Surrogate-model predictions

## Imm2 Cu2SnTe3(101) on R-3 BaSnF6(11-20)
ML-r²SCAN+rVV10 results
remark: this method failed a lab check: work of separation
work per unit area to separate the interface into two free surfaces: 0.28 J m⁻²

## Rh(111) [Fm-3m]/ScNi2(111) [Fd-3m]
ML-r²SCAN+rVV10 results
work per unit area to separate the interface into two free surfaces: 4.77 J m⁻²